# Properties predicted by machine learning for real and hypothetical materials (not first-principles results)

With ML-DFT (r2SCAN), we obtain for Ba4Nb (Cmme, orthorhombic) a ρ0λ along the best axis of 37.7 ×10⁻¹⁶ Ω m².
With ML-DFT (r2SCAN), we obtain for ordered Ba0.5Ca0.5PdIn (P-3m1, trigonal) a ρ0λ along the best axis of 12.7 ×10⁻¹⁶ Ω m².
With ML-r2SCAN+rVV10, we obtain for Ac3As2Se (P-3m1, trigonal) a ρ0λ along the best axis of 28.4 ×10⁻¹⁶ Ω m².
With ML-DFT (r2SCAN), we obtain for CsCu2Sb (P4/nmm, tetragonal) a ρ0λ along the best axis of 28.2 ×10⁻¹⁶ Ω m².
With ML-DFT (r2SCAN), we obtain for Sr2LaTa15AsAu2 (P3m1, trigonal) a ρ0λ along the best axis of 16.5 ×10⁻¹⁶ Ω m².
Calculations on Pt2Rh3Zn (P4/mmm, tetragonal) with ML-DFT (r2SCAN) yield a ρ0λ along the best axis of 5.52 ×10⁻¹⁶ Ω m².
With ML-DFT (r2SCAN), we obtain for Pd2Zn (P2/m) a ρ0λ along the best axis of 10.9 ×10⁻¹⁶ Ω m².
Calculations on GeZnRh (I4mm, tetragonal) with ML-DFT (r2SCAN) yield a ρ0λ along the best axis of 10.7 ×10⁻¹⁶ Ω m².
Calculations on SrCoRhSi2 (I-4m2, tetragonal) with ML-DFT (r2SCAN) yield a ρ0λ along the best axis of 16.6 ×10⁻¹⁶ Ω m².
Calculations on CaGa2Ge (R-3m) with ML-DFT (r2SCAN) yield a ρ0λ along the best axis of 23.0 ×10⁻¹⁶ Ω m².
Calculations on VNi12Al3 (P4/mmm, tetragonal) with ML-DFT (r2SCAN) yield a ρ0λ along the best axis of 19.5 ×10⁻¹⁶ Ω m².
With ML-DFT (r2SCAN), we obtain for TbYSc4Al2 (Cmcm, orthorhombic) a ρ0λ along the best axis of 21.3 ×10⁻¹⁶ Ω m².